# Machine-learning estimates for possibly hypothetical materials (not simulated directly)

With ML-r²SCAN with HSE06 band edges, we obtain for a Mg-on-Li antisite in rhombohedral Li₂La₄MgGeS₁₀ in R3m (in the growth limit that most favours this defect) (remark: further charges may be stable) a defect formation energy E^f for a mid-gap Fermi level of -0.38 eV. Calculations on interstitial H in cubic In₃AlAs₄ in P4̄3m with an ML model of the study of a defect (r²SCAN+rVV10, against HSE06's band edges) (remark: further charges may be stable) yield an E_form (mid-gap Fermi level, growth conditions favoring the defect) of 1.75 eV. With ML-r²SCAN with HSE06 band edges, we obtain for a Sc monovacancy in triclinic Ag₃ScO₃ in P1̄ (in the growth limit that most favours this defect) (remark: further charges may be stable) a defect formation energy E^f for a mid-gap Fermi level of 2.99 eV. With an ML model of the study of a defect (r²SCAN, against HSE06's band edges), we obtain for the O self-interstitial in monoclinic Sr₆Ru₃O₁₄ in Pm (remark: further charges may be stable) an E_form (mid-gap Fermi level, growth conditions favoring the defect) of 1.31 eV. Calculations on S incorporated on the O sublattice in cubic Ca₆ZrO₈ in Fm3̄m (in the growth limit that most favours this defect) with ML-r²SCAN with HSE06 band edges (remark: further charges may be stable) yield a defect formation energy E^f for a mid-gap Fermi level of 1.50 eV. With ML-r²SCAN+rVV10 with HSE06 band edges, we obtain for the S self-interstitial in monoclinic Ca₂ZnS₃ in Cc (in the growth limit that most favours this defect) (remark: further charges may be stable) a defect formation energy E^f for a mid-gap Fermi level of 0.88 eV. Calculations on the Ge self-interstitial in orthorhombic YGe₃N₅ in P2₁2₁2₁ (in the growth limit that most favours this defect) with ML-r²SCAN with HSE06 band edges (remark: further charges may be stable) yield a defect formation energy E^f for a mid-gap Fermi level of 3.13 eV. Calculations on Mg incorporated on the La sublattice in orthorhombic LaAlO₃ in Cmcm (in the growth limit that most favours this defect) with ML-r²SCAN with HSE06 band edges (remark: further charges may be stable) yield a defect formation energy E^f for a mid-gap Fermi level of 1.79 eV. Calculations on interstitial S in Al4In2S9 in P-3c1 (in the growth that favours it most) with ML-r²SCAN+rVV10 with HSE06 band edges (remark: further charges may be stable) yield a defect formation energy E^f for a mid-gap Fermi level of 1.90 eV. With ML-r²SCAN with HSE06 band edges, we obtain for Nb incorporated on the Bi sublattice in hexagonal Ba₃Bi₂MgO₉ in P6₃/mmc (in the growth limit that most favours this defect) (remark: further charges may be stable) a defect formation energy E^f for a mid-gap Fermi level of 0.75 eV. Calculations on interstitial N in orthorhombic SrNb₈O₁₄ in Pbam with an ML model of the study of a defect (r²SCAN, against HSE06's band edges) (remark: further charges may be stable) yield an E_form (mid-gap Fermi level, growth conditions favoring the defect) of 3.00 eV. With an ML model of the study of a defect (r²SCAN, against HSE06's band edges), we obtain for interstitial Cu in hexagonal SiC in P6₃mc (remark: further charges may be stable) an E_form (mid-gap Fermi level, growth conditions favoring the defect) of 5.21 eV. With ML-r²SCAN with HSE06 band edges, we obtain for Na incorporated on the Mg sublattice in orthorhombic Mg₂SiO₄ in Pnma (in the growth limit that most favours this defect) (remark: further charges may be stable) a defect formation energy E^f for a mid-gap Fermi level of 0.03 eV. Calculations on Ru on Nb's site in Sr4AlNbO8 in P21/c (in the growth that favours it most) with ML-r²SCAN with HSE06 band edges (remark: further charges may be stable) yield a defect formation energy E^f for a mid-gap Fermi level of -0.58 eV. Calculations on Li incorporated on the Zn sublattice in orthorhombic SrZnF₄ in Cmc2₁ (in the growth limit that most favours this defect) with ML-r²SCAN with HSE06 band edges (remark: further charges may be stable) yield a defect formation energy E^f for a mid-gap Fermi level of -1.16 eV. Calculations on Cl incorporated on the O sublattice in monoclinic Bi(HSeO₃)(SeO₃) in Cc (in the growth limit that most favours this defect) with ML-r²SCAN+rVV10 with HSE06 band edges (remark: further charges may be stable) yield a defect formation energy E^f for a mid-gap Fermi level of 1.59 eV. Calculations on Mg incorporated on the Ga sublattice in orthorhombic AgZnGaTe₃ in Pmmn with an ML model of the study of a defect (r²SCAN+rVV10, against HSE06's band edges) (remark: further charges may be stable) yield an E_form (mid-gap Fermi level, growth conditions favoring the defect) of 0.21 eV. With ML-r²SCAN with HSE06 band edges, we obtain for N incorporated on the Ho sublattice in M-HoTaO₄ (in the growth limit that most favours this defect) (remark: further charges may be stable) a defect formation energy E^f for a mid-gap Fermi level of 5.13 eV. With ML-r²SCAN+rVV10 with HSE06 band edges, we obtain for Mg on Sr's site in Sr2MgBi2 in Cmc21 (in the growth that favours it most) (remark: further charges may be stable) a defect formation energy E^f for a mid-gap Fermi level of 0.71 eV. Calculations on Ba on Hg's site in BaHg2(AsO4)2 in P21/c (in the growth that favours it most) with ML-r²SCAN with HSE06 band edges (remark: further charges may be stable) yield a defect formation energy E^f for a mid-gap Fermi level of 1.13 eV. Calculations on a Ge monovacancy in orthorhombic Ba₂Ge₅Te₃Se₁₀ in Ima2 (in the growth limit that most favours this defect) with ML-r²SCAN+rVV10 with HSE06 band edges (remark: further charges may be stable) yield a defect formation energy E^f for a mid-gap Fermi level of 1.21 eV. With an ML model of the study of a defect (r²SCAN+rVV10, against HSE06's band edges), we obtain for Y incorporated on the Ge sublattice in monoclinic Ag₂HgGeTe₂S₂ in C2 (remark: further charges may be stable) an E_form (mid-gap Fermi level, growth conditions favoring the defect) of 2.11 eV. With ML-r²SCAN+rVV10 with HSE06 band edges, we obtain for As on Se's site in SnSe2 in P-3m1 (in the growth that favours it most) (remark: further charges may be stable) a defect formation energy E^f for a mid-gap Fermi level of 1.11 eV. With an ML model of the study of a defect (r²SCAN, against HSE06's band edges, with one trapped carrier's self-interaction removed), we obtain for Ag incorporated on the Ba sublattice in rhombohedral Ba₄ZrO₆ in R3̄c (remark: further charges may be stable) an E_form (mid-gap Fermi level, growth conditions favoring the defect) of 0.32 eV.